Surrogate-model predictions

- rosiaite-type PbSb2O6(11-20)/orthorhombic PtO2(100) interface: ML-estimated r²SCAN+rVV10 work of separation 1.47 J/m²